Properties predicted by machine learning for known or invented materials:

crystal; symmetry; case; functional; remark; result
Ba2(VO4)F; P2_1/c; -; ML-r2SCAN meta-GGA; -; density 4.75 g/cm³
CrHf3S6; R-3; -; ML-r2SCAN meta-GGA; -; formation energy with spin-orbit coupling -1.63 eV/atom
BaY2Se4; Cmcm; at 300 K; ML-r²SCAN+rVV10; -; heat capacity weighted anharmonic linewidth percent of frequency 1.64
non-crystalline 77Ga2O3·23ZrO2; -; -; ML-r²SCAN with HSE06's shift; "a learned potential made the glass; this method failed a lab check"; refractive index at 633 nm 1.927
P6_3/mmc Mg(0001) contact on Pna2_1 BeSiN2(010); -; -; ML-r²SCAN+rVV10 with HSE06 band edges; this method failed a lab check; hole barrier 3.29 eV
Y2MnBe19Cr2O26; P6_3/m; -; ML-r2SCAN meta-GGA; -; mean field temperature 225 K
Ce3TaMo6O10; P-6m2; -; ML-r²SCAN+rVV10; -; largest atomic moment 0.83 μB
Eu4Li2O; I4_1/amd; neutral O vacancy defect; ML-r2SCAN meta-GGA; -; change of the net moment by a vacancy 0.371 μB
Ca4Ni2GaGe4; C2/m; -; ML-r2SCAN meta-GGA; -; Poisson ratio 0.236
C9H5O5Re; P-1; -; ML-r²SCAN+rVV10 shifted to the HSE06 gap; -; efficiency of an ideal solar cell 0.5 μm thick by direct absorption 0.0 %
Ca4Ge3Se2O14; P6_3mc; -; ML-r2SCAN meta-GGA; -; vibrational free energy (298 K) 42 meV/atom
MgZn3O4; I-42m; -; ML-r2SCAN meta-GGA; -; gap slope with pressure 16 meV/GPa
Cs4In3Ni3As6; C222; -; ML-r²SCAN+rVV10; -; size of the spin polarisation at Fermi level 4.7 %
Sr3AgNbSe6; R-3c; -; ML-r²SCAN+rVV10; -; gap slope with pressure -28 meV/GPa
Dy3AgSb4Ru4O4; Fmm2; -; ML-r2SCAN meta-GGA; -; elastic constant (C13) 77 GPa
amorphous Se69Ga24Ta7 oxide; -; -; ML-r²SCAN with HSE06's shift; "a learned potential made the glass; this method failed a lab check"; refractive index at 633 nm 1.865
Ga2Co(SO4)2(TeO3)2; P1; at 300 K; ML-r²SCAN+U; -; frequency below which heat is carried (50%) 44.5 cm-1
Mg8Zr3CrBIr; R3m; -; ML-r2SCAN meta-GGA; -; spin polarisation of current -2 %
HoTm2Al12Ni3; Pmma; -; ML-r2SCAN meta-GGA; -; elastic constant (C13) 55 GPa
Sr6Te5S; C2/m; -; ML-r²SCAN+rVV10; -; zero point energy 19.6 meV/atom
AgZnInSe3; Cm; Sm-on-Zn substitution; ML-r²SCAN+rVV10 with HSE06 band edges; "further charges may be stable; 4f levels left out"; transition level below conduction band (+1/0) 0.00 eV
CaSnBr6; P-31c; -; ML-HSE06 hybrid DFT; -; birefringence 0.035
BiZr31O64; Amm2; at 300 K; ML-r2SCAN meta-GGA; -; median lifetime (heat carriers) 2.80 ps
Sr28H18Eu2F4O16Mo2; P-1; -; ML-r²SCAN+rVV10; -; elastic constant (C44) 33.9 GPa